Estimates, from a fitted model

ML-estimated direct gap [eV]
DyFeRe₃O₉ is 0.67
TiSnSNCl is 1.60
Si₀.₉₈Sn₀.₀₂ is 1.80
Be₃NCl₃ is 6.25